We used a machine-learned model to estimate what the named method would give for every value below; these are not calculations or measurements. Some random noise has been added.

Surrogate HSE06 predicts the interstitial-to-cluster binding energy for a single Zr interstitial added to the vacancy-centred Al3V cluster in silicon (remark: all defects neutral) to be 1.92 eV.
For reference, the surrogate HSE06 binding energy of the added interstitial for the defect in Ge made by adding an interstitial Cr atom to the Sn4V cluster (remark: all defects neutral) is 2.0 eV.
Applied to an extra Hf atom between lattice sites and Fe occupying one Si site in adjacent positions in the SiGe, ordered as zinc blende (the real alloy is random) lattice, surrogate HSE06 gives the pairing energy (isolated neutral defects minus neutral pair, positive if bound) as 2.5 eV.
We consider a complex of one Na atom in an interstitial position and one F atom in an interstitial position at nearest-neighbour separation in silicon (remark: all defects neutral), for which the surrogate HSE06 pairwise binding energy is 0.6 eV.
